Machine-learning estimates for known or invented materials (not simulated directly).

Calculations on trigonal KVSeO₆ in P312 with ML-r²SCAN yield an electron effective mass of 1.0 mₑ. With ML-r²SCAN, we obtain for the Li impurity in Cu at T = 650 K a GB segregation free energy of -0.2 eV. With ML-r2SCAN+U and HSE06, we obtain for tetragonal Cu₁₆Si₉Ge₃O₄₀ in I4₁/amd a total (electronic + ionic) dielectric constant of 8. Calculations on rhombohedral Ag₃NbSe₃S in R3m (300 K) with ML-r²SCAN yield an isotope-pure lattice thermal conductivity (LTC) of 1.7 W m-1 K-1.